Estimated by a model fitted to DFT

1. 4H-SiC, Al–F complex (Al_Si–F_C): ML-estimated HSE06 hybrid DFT (remark: shallow levels aren't counted) (+2/0) thermodynamic transition level above the valence band edge 1.56 eV
2. monoclinic HfO₂, F–Ni complex (F_O–Niᵢ): surrogate HSE06 hybrid DFT (remark: shallow levels aren't counted) (-1/-3) thermodynamic transition level above the valence band edge 5.63 eV